1. orthorhombic MgFeAl [Imma], (301)-oriented surface: ML-DFT-r2SCAN WF 3.87 eV
2. LaInBi4Pt3Au5 [Cmm2], (010) surface: ML-DFT-r2SCAN WF 4.31 eV
3. tetragonal ZnRhSc2 [P4/mmm], (110)-oriented surface: ML-DFT-r2SCAN WF 3.77 eV
4. tetragonal Pd2CsP4 [I4/mmm], (211)-oriented surface: ML-DFT-r2SCAN WF 3.87 eV